Surrogate-model predictions

compound, symmetry, system, theory, remark, result
rutile (titania), -, complex formed by molybdenum replacing titanium and sodium replacing titanium, ML-estimated HSE06, shallow levels aren't counted, transition level below conduction band (+1/-1) 2.69 eV
zinc-blende InP, F-43m, Sr on In's site next to Zn on In's site, surrogate HSE06, shallow levels aren't counted, transition level above valence band (0/-2) 0.43 eV
beta-Ga2O3, C2/m, Cu on Ga's site next to Li on Ga's site, ML-estimated HSE06, -, binding energy (positive if they attract) (Fermi level at mid-gap) 0.05 eV
4H-silicon carbide, -, complex formed by magnesium replacing silicon and tellurium replacing silicon, surrogate HSE06, -, binding energy (positive if they attract) (Fermi level at the conduction band's bottom) 0.43 eV
wurtzite gallium(III) nitride, -, complex formed by aluminum replacing gallium and tellurium replacing nitrogen, surrogate HSE06, -, binding energy (positive if they attract) (Al_Ga(0) + Te_N(+1) → Al_Ga–Te_N(+1)) 0.04 eV
monoclinic hafnia, -, complex formed by scandium replacing hafnium and the vanadium interstitial, ML-HSE06, -, binding energy (positive if they attract) (between neutral defects) 4.01 eV
c-boron nitride, -, complex formed by scandium replacing boron and a boron vacancy, ML-HSE06, shallow levels aren't counted, transition level above valence band (-2/-3) 3.74 eV
alpha-quartz silicon dioxide, No. 154, complex formed by copper replacing silicon and the lithium interstitial, estimated HSE06, -, binding energy (positive if they attract) (between neutral defects) 7.62 eV